# A fitted model's guesses for real and hypothetical materials

S1 Sr3 Te2 [I4/mmm]; ML-r2SCAN+rVV10; estimated energy gap 2.06 eV
cerium iron oxide (Ce<sub>3</sub>FeO<sub>6</sub>) [Cmc2<sub>1</sub>]; ML-r2SCAN+U; estimated energy gap 0.03 eV
calcium gallium tantalum oxide (CaGaTaO<sub>5</sub>) [C2/c]; ML-r²SCAN; estimated energy gap 4.26 eV
P2 Se1 Sr4 [Fd-3m]; ML-r2SCAN+rVV10; estimated energy gap 1.53 eV